Estimated by a model fitted to DFT

1. bixbyite In2O3 (space group Ia-3), K on In's site next to interstitial O: surrogate HSE06 (remark: shallow levels aren't counted) transition level above valence band (-1/-2) 2.09 eV
2. monoclinic HfO2 (space group P2_1/c), Mn interstitial neighboring the Li interstitial: surrogate HSE06 (remark: shallow levels aren't counted) transition level above valence band (+3/+2) 2.48 eV
3. zinc-blende ZnS (space group F-43m), Cu interstitial neighboring a missing Zn atom: surrogate HSE06 (remark: shallow levels aren't counted) transition level above valence band (+2/+1) 0.06 eV
4. 3C-SiC (space group F-43m), Au on C's site next to Te on Si's site: ML-predicted HSE06 (remark: shallow levels aren't counted) transition level above valence band (+1/0) 1.08 eV
5. monoclinic ZnGaInO4 (space group P2/m), Ti at the Zn position neighboring I at the O position, an ordered alloy: ML-estimated HSE06 (remark: shallow levels aren't counted) transition level above valence band (+3/+1) 2.92 eV
6. alpha-quartz SiO2, Sc at the Si position neighboring C at the O position: estimated HSE06 (remark: shallow levels aren't counted) transition level above valence band (-2/-3) 6.14 eV
7. rhombohedral perovskite AlLaO3, Si at the Al position neighboring Na at the La position: ML-predicted HSE06 (remark: shallow levels aren't counted) transition level above valence band (+1/0) 0.29 eV
8. anatase TiO2 (space group I4_1/amd), W at the Ti position neighboring Mg at the Ti position: ML-estimated HSE06 (remark: shallow levels aren't counted) transition level above valence band (+3/+2) 0.59 eV